Learned estimates of DFT results for materials that may not exist (not simulated directly):

crystal & space group & system & method & remark & result \\
\hline
GaTaO4 (gallium tantalate) & Pbcn & Ga vacancy (VGa) & an ML model of the study of a defect (r2SCAN, against HSE06's band edges) & further charges may be stable & E_form (mid-gap Fermi level, growth conditions favoring the defect) 2.3 eV \\
iron-hafnium-boron amorphous alloy (74 at.% Fe, 7 at.% Hf and 19 at.% B) & - & - & ML-r2SCAN & a learned potential made the glass & energy of formation from the elements 0.0 eV/atom \\
Mg2Sn3O8 & C2/m & - & ML-r2SCAN & - & ε∞ 3.4 \\
MgPdF6 & R-3 & - & ML-r2SCAN+U & without LO-TO splitting & highest-frequency Γ mode without LO–TO splitting 614 cm^-1 \\